Estimates, from a fitted model

For each compound: ML-estimated forbidden gap [eV]; ML-estimated Young's modulus [GPa]; ML-estimated incompressibility [GPa]
SBr$_2$ | 2.56 14.5 9.5
BiSbTe$_2$S | 0.28 48.6 42.5
La$_{1.95}$Gd$_{0.05}$O$_3$ (lanthanum gadolinium oxide) | 5.49 122 115
Cs$_2$SnCl$_{5.35}$Br$_{0.65}$ | 4.15 14.4 10.8
CdPtN2 | 0.86 144 160
Rb$_{0.56}$Li$_{0.24}$Fe$_{1.6}$SeS | 0.81 38.9 28.0
Cs$_2$ZrAg$_2$S$_4$ (cesium zirconium silver sulfide) | 2.85 36.6 25.3
Dy$_{1.8}$K$_2$La$_{0.2}$Ti$_3$O$_{10}$ | 3.35 181 130
Sr$_{1.2}$Zn$_{1.8}$Bi$_2$S$_7$ (strontium zinc bismuth sulfide) | 1.60 54 40.7
BaCu$_2$SnO$_4$ (barium copper tin oxide) | 1.91 79 80
Li$_2$Bi$_2$SiS$_6$ | 1.72 48.4 38.7
Li$_2$Cd$_3$Ge$_2$S$_8$ | 3.09 47.8 40.8
In$_{1.7}$Cu$_{1.38}$Se$_{1.62}$ (indium copper selenide) | 0.84 60 52
hexagonal B$_{0.05}$Si$_{0.95}$ (P6$_3$/mmc) | 0.88 138 94
NaEuO$_3$ (sodium europium oxide) | 2.51 89 75
ErHSe | 2.20 143 89